ML estimates for materials that may not exist (not first-principles results):

Within ML-r2SCAN with HSE06 band edges, a Lu₅Si₃ contact on InGaAs₂ (001) (remark: this method failed a lab check) is found to have an E_c − E_F at the interface of -0.30 eV.

amorphous Ti84Si16 oxide was studied in an ML model of a learned potential, where its mass density equals 3.92 g/cc.

Within ML-HSE06, ZrHfCa₂O₆ (No. 146) (remark: without LO-TO splitting) is found to have a highest Γ-point phonon frequency of 764 cm^-1.

Imm2 Cu2SnTe3(010) on Cmce BaSiN2(010) was studied in ML-r2SCAN+rVV10 with HSE06 band edges (remark: this method failed a lab check), where its E_c − E_F at the interface equals 3.75 eV.

AlGa₆Mg (No. 123) was studied in ML-r2SCAN, where its predicted E_gap equals 0.00 eV.

NbMnSe₅ (2L) was studied in ML-r2SCAN+rVV10 (remark: this method failed a lab check), where its work of separation equals 0.376 J/m2.

PdSb on CdS(0001) was studied in ML-r2SCAN, where its interface energy E_int equals 0.72 J/m2.

Within ML-HSE06, Tb2GdAg9Br9Cl9 (Cm) (remark: 4f levels left out) is found to have a predicted E_gap of 3.48 eV.

Within ML-r2SCAN, a dilute Si solute in Ta (Pm-3n) is found to have a solution energy relative to the elemental solute of -0.95 eV.

TeCuAs₁₄ (No. 62) was studied in ML-r2SCAN, where its ΔH_f equals 0.03 eV atom⁻¹.

The (101) surface of TbSBr (I4/mmm) was studied in ML-r2SCAN+rVV10 (remark: 4f levels left out), where its ionisation energy equals 6.64 eV.

A dilute Si solute in Mn (manganese) (No. 217) was studied in ML-r2SCAN, where its solution energy relative to the elemental solute equals -0.95 eV.

amorphous Ni40Fe31Si15Zr14 was studied in ML-r2SCAN (remark: a learned potential made the glass), where its E_form equals -0.24 eV atom⁻¹.

Within ML-HSE06, Ta₃Ba₄LiO₁₂ (No. 229) is found to have an electronic dielectric constant of 4.12.

Ca vacancy in CaMnBeP2 (P3m1) was studied in ML-HSE06 (remark: further charges may be stable), where its (1+/0) thermodynamic transition level above the valence band edge equals 0.07 eV.

PdNi₂Sc₄ (No. 139) was studied in ML-r2SCAN, quasi-harmonic to first order, where its r2SCAN-calculated average linear thermal expansivity at T = 300 K equals 11.9 ppm/K.

Within ML-r2SCAN+rVV10 with HSE06 band edges, cubic CsPbBr₃ (100) with a cubic Cs (100) overlayer (remark: this method failed a lab check) is found to have an E_c − E_F at the interface of -0.56 eV.

Within ML-r2SCAN+rVV10, a-Zr₀.₅₉Hf₀.₃₄Al₀.₀₇O₁.₉₆ (remark: a learned potential made the glass) is found to have a mass density of 6.77 g/cc.

Within ML-r2SCAN+U, TeCr₅S₈ (No. 119) (remark: without LO-TO splitting) is found to have a highest Γ-point phonon frequency of 372 cm^-1.

Within ML-HSE06, N on Te's site in Rb2SnTe4 (C2/m) (remark: further charges may be stable) is found to have a (0/1−) thermodynamic transition level above the valence band edge of 0.80 eV.

The (100) face of Na₂Rb₂CsFrO₃ (No. 15) was studied in ML-r2SCAN+rVV10, where its ionisation energy equals 1.64 eV.

crystalline Ir3ZrN4 on amorphous HfO2 was studied in ML-r2SCAN (remark: a learned potential made the glass; this method failed a lab check), where its effective metal work function equals 4.49 eV.

Within ML-r2SCAN, the (011̄2) face of SnTiF₂ (No. 166) is found to have a work function of 3.74 eV.

Sn₃Ag₃Cu₁₆As₇ (No. 160) was studied in ML-r2SCAN, where its ΔH_f equals 0.02 eV atom⁻¹.